Crystal; Theory; Remark; Work of interfacial separation per unit area [J m-2]
Zn (0001) deposited on Sc2O3 (110); ML-r2SCAN+rVV10; this method failed a lab check; 0.82
Al (111) deposited on BaSO4 (001); ML-r2SCAN+rVV10; this method failed a lab check; 0.37
Ni(111) on TaN-ended Ta2N(11−21) (ε-Fe2N structure); ML-r2SCAN+rVV10; this method failed a lab check; 4.44
TiN(001) on ZrO2(210) (polar orthorhombic hafnia structure); ML-r2SCAN+rVV10; this method failed a lab check; 1.21
Pb (111) deposited on LaAlO3 (10−10); ML-r2SCAN+rVV10; this method failed a lab check; 0.47
Ir (111) deposited on Sc2O3 (110); ML-r2SCAN+rVV10; this method failed a lab check; 1.48
Pd(001) on Mo-ended Mo2B(001) (CuAl2 structure); ML-r2SCAN+rVV10; this method failed a lab check; 5.30
Tl (0001) deposited on Ta2C (0001); ML-r2SCAN+rVV10; this method failed a lab check; 2.33
Fe (110) deposited on BaO-terminated BaTiO3 (001); ML-r2SCAN+rVV10; this method failed a lab check; 0.88
In (101) deposited on Al-terminated LiAlO2 (101); ML-r2SCAN+rVV10; this method failed a lab check; 0.91
CuAu (101) deposited on SrO (001); ML-r2SCAN+rVV10; this method failed a lab check; 0.89
Ir(111) on NbN(001) (rock salt structure); ML-r2SCAN+rVV10; this method failed a lab check; 3.60
Cu3Au (111) deposited on Li2SiO3 (100); ML-r2SCAN+rVV10; this method failed a lab check; 0.51
Pb(111) on CdF2(111) (fluorite structure); ML-r2SCAN+rVV10; this method failed a lab check; 0.47
V (110) deposited on La2O3 (0001); ML-r2SCAN+rVV10; this method failed a lab check; 1.99
Cu (111) deposited on Si2N2O (110); ML-r2SCAN+rVV10; this method failed a lab check; 1.63